Machine-learning estimates, not calculations

According to ML-estimated r2SCAN+rVV10, P63/mmc NiSb(10-10) on I-42d CuAlS2(103) (remark: this method failed a lab check: work of separation) has a work of interfacial separation of 0.7 J/m^2.